Estimated by a model fitted to DFT

trigonal Ti6O(0001) covered by hexagonal niobium diselenide (0001)
functional: ML-r2SCAN+rVV10
ideal work of separation (W_sep): 3.09 J/m^2

rhombohedral zinc metagermanate (0001) covered by cubic cesium(111)
functional: ML-r2SCAN+rVV10
remark: this method failed a lab check: work of separation
ideal work of separation (W_sep): 0.93 J/m^2

orthorhombic red lead (110) covered by trigonal praseodymium oxysulfide (0001)
functional: ML-r2SCAN+rVV10
ideal work of separation (W_sep): 0.74 J/m^2

cubic mercuric fluoride (110) covered by cubic germanium(100)
functional: ML-r2SCAN+rVV10
ideal work of separation (W_sep): 1.93 J/m^2